1. Pm-3m FeCo(110)/I-42d ZnSiAs2(110) interface: ML-r²SCAN+rVV10 with HSE06 band edges (remark: this method failed a lab check) n-type SBH 0.8 eV